Predictions of a model fitted to DFT.

Calculations on Sr₂La₆Tl₂Ge (#99) with ML-r2SCAN yield a resistivity–mean free path product along the best axis of 34 ×10⁻¹⁶ Ω m².
With ML-r2SCAN, we obtain for NbCuB (#62) a resistivity–mean free path product along the best axis of 10 ×10⁻¹⁶ Ω m².
Calculations on LaPtPdIn₂ (#11) with ML-r2SCAN yield a resistivity–mean free path product along the best axis of 12 ×10⁻¹⁶ Ω m².
Calculations on La4Cu2Ge9Os6 (Pc) with ML-r2SCAN yield a resistivity–mean free path product along the best axis of 24 ×10⁻¹⁶ Ω m².
Calculations on Pd₃Pt₂Tl₄ (#12) with ML-r2SCAN yield a resistivity–mean free path product along the best axis of 12 ×10⁻¹⁶ Ω m².
With ML-r2SCAN, we obtain for BaSrV₂P₂ (#164) a resistivity–mean free path product along the best axis of 25 ×10⁻¹⁶ Ω m².
With ML-r2SCAN, we obtain for YCu₂Zn₂ (#139) a resistivity–mean free path product along the best axis of 8 ×10⁻¹⁶ Ω m².
With ML-r2SCAN, we obtain for ZrTi₂Sb (#63) a resistivity–mean free path product along the best axis of 17 ×10⁻¹⁶ Ω m².
With ML-r2SCAN, we obtain for BaLaAu (#107) a resistivity–mean free path product along the best axis of 16 ×10⁻¹⁶ Ω m².
With ML-r2SCAN, we obtain for Sr₃Hf₂ZrAs₆ (#12) a resistivity–mean free path product along the best axis of 79 ×10⁻¹⁶ Ω m².
With ML-r2SCAN, we obtain for Mn₄GaAl₃ (#47) a resistivity–mean free path product along the best axis of 14 ×10⁻¹⁶ Ω m².
With ML-r2SCAN, we obtain for Mo₂FeSc (#139) a resistivity–mean free path product along the best axis of 12 ×10⁻¹⁶ Ω m².
With ML-r2SCAN+rVV10, we obtain for V₂CoSiRhSe₉ (#156) a resistivity–mean free path product along the best axis of 52 ×10⁻¹⁶ Ω m².
Calculations on RbUN₄ (#125) with ML-r2SCAN+rVV10 yield a resistivity–mean free path product along the best axis of 44 ×10⁻¹⁶ Ω m².
With ML-r2SCAN, we obtain for Y5ZnS6 (C2/m) a resistivity–mean free path product along the best axis of 22 ×10⁻¹⁶ Ω m².
With ML-r2SCAN, we obtain for Co₂Ge₂Si (#164) a resistivity–mean free path product along the best axis of 12 ×10⁻¹⁶ Ω m².